Estimated by a model fitted to DFT

θ-Al2O3 (C2/m), Mn_Al-Sn_Al complex / ML-estimated HSE06 (remark: shallow levels aren't counted) / energy of the +2/+1 transition above the valence band top 1.31 eV
polar orthorhombic HfO2 (Pca21), phosphorus at an oxygen site paired with a copper atom at an interstitial site / surrogate HSE06 (remark: shallow levels aren't counted) / ε(+8/+6) referenced to the valence band edge 1.1 eV
cubic Y2O3, C on Y's site next to a vacancy of O / ML-HSE06 (remark: shallow levels aren't counted) / transition level above valence band (+3/+2) 3.29 eV
zinc-blende SiGe (F-43m), S in place of one Ge atom paired with a S_Ge substitution, an ordered alloy / surrogate HSE06 (remark: shallow levels aren't counted) / transition level above valence band (+2/+1) 0.79 eV
rhombohedral LaAlO3, single Ge atom replacing Al adjacent to Mg at a site normally held by La / ML-HSE06 (remark: shallow levels aren't counted) / +2/+1 level relative to the VBM 0.16 eV
c-BN, substitutional Cu on the B site in the first coordination shell of K occupying one B site / ML-estimated HSE06 (remark: shallow levels aren't counted) / -1/-2 ionization level above the VBM 2.67 eV
Hf0.5Zr0.5O2 in hafnia's polar orthorhombic form, with Hf and Zr in alternate (001) planes, P on Hf's site next to a vacancy of O / ML-predicted HSE06 (remark: shallow levels aren't counted) / E(-2/-3) − E_VBM 4.96 eV
monoclinic ZrO2, Hf on Zr's site next to In on Zr's site / ML-estimated HSE06 (remark: shallow levels aren't counted) / 0/-1 charge-state transition energy above the VBM 0.57 eV